ScAgY₃ intermetallic in #221 by ML-r²SCAN → density 4.96 g/cm³
Mg₁₆NiBi₄Pt₃ intermetallic in #63 by ML-r²SCAN → elastic constant (C44) 23.7 GPa
(N₂H₆)(BF₄)₂ in #2 by ML-r2SCAN+rVV10 → density 2.11 g/cm³
zinc scandium gallium oxide (ZnScGaO₄) in #160, T/K = 300 by ML-r²SCAN → median free path (heat carriers) 67 nm
Ba₇CaZnSi₈Au₇ in #8, neutral gold monovacancy (VAu) by ML-r²SCAN → change of the net moment by a vacancy 0.005 μB
Th6Ta10Al9Ir5 in C2/m by ML-r²SCAN → log moment slope with log volume 4.41
Au4Sb2Po3 in C2/m by ML-r2SCAN+rVV10 → interband ε2 (1.25 eV) 44.5
Mo(BF₄)₂ in #15 by ML-r2SCAN+U → elastic constant (C12) 10 GPa
barium aluminum iron oxide (BaAl₄Fe₂O₁₀) in #36, T/K = 300 by ML-r2SCAN+U → lattice thermal conductivity (c) 3.8 W/(m K)
TiMnNb2Se3S4 in P-31m by ML-r2SCAN+rVV10 → Young's modulus 82 GPa
Ni₃Au₂Ga₈ intermetallic in #113 by ML-r²SCAN (remark: probably metallic, and in good metals electrons carry most of the heat) → minimum lattice thermal conductivity 0.725 W/(m K)
Sr₂Pd₃Sb₂As in #71 by ML-r²SCAN → universal anisotropy index 0.234
amorphous Sn–Zn–Si–Ga–O (22.5 at.% Sn, 5.4 at.% Zn, 4.3 at.% Si, 3.6 at.% Ga and 64.3 at.% O) by ML-r2SCAN+rVV10 (remark: a learned potential made the glass) → mean coordination of the cations 5.32
SrNi₂AsPO₈ in #50 by ML-r2SCAN+U → predicted least direct gap slope with log volume -0.96 eV
La3PdBi3 in C2/m by ML-r²SCAN → highest plasma frequency 1.45 eV
Rb₃Na₃Pb₇Br₁₈Cl₂ in #72 by ML-r2SCAN shifted to the HSE06 gap with spin–orbit coupling → Abbe number 9.5
ruthenium indium boride (Ru₁₅InB₂₄) in #156 by ML-r²SCAN → unscreened plasma energy of free electrons 3.09 eV
Ti₄Mg₂Nb₂W intermetallic in #111 by ML-r²SCAN → hydrostatic bulk modulus 106 GPa
La₄RhCu₃ intermetallic in #25 by ML-r²SCAN → interband ε2 (5 eV) 5.84
Ga₃Fe₃Co₂Ge₆Ir₄ in #160 by ML-r²SCAN → interband ε2 (1.25 eV) 28.6
barium mercury tin telluride (Ba₂HgSnTe₄) in #10 by ML-r2SCAN and r2SCAN+rVV10 → reflectance below the gap 0.271
Ca₄MgTe₄Pd₂ in #7 by ML-r²SCAN → elastic constant (C13) 31 GPa
Al9Zn6SnAu10 in P21/c by ML-r²SCAN → mean interband ε2 from 800 to 2500 nm 56.1
barium gallium indium sulfide (BaGaInS₄) in #125 by ML-r2SCAN+rVV10 shifted to the HSE06 gap → efficiency of an ideal solar cell 0.5 μm thick by direct absorption 0.7 %